Calculated results with some random noise added

| Crystal | Space group | System | Method | Remark | Binding energy of the complex ((W_In-Vac_Zn)[2+] from W_In[3+] + Vac_Zn[-], positive means attraction) [eV] |
|---|---|---|---|---|---|
| IGZO | P2/m | vacancy–W complex (Vac_Zn–W_In), modeled as an ordered alloy | approximate hybrid DFT (HSE06) | W_In(+3) may not be converged | 1.9 |